The ML-estimated formation enthalpy of HfI₄O₁₂ takes the value -0.71 eV atom⁻¹.
The ML-estimated formation enthalpy of Y₅Se₇ takes the value -2.1 eV atom⁻¹.
The ML-estimated formation enthalpy of ZrSnO₃ takes the value -2.8 eV atom⁻¹.
The ML-estimated formation enthalpy of cesium pertechnetate (CsTcO₄) takes the value -1.8 eV atom⁻¹.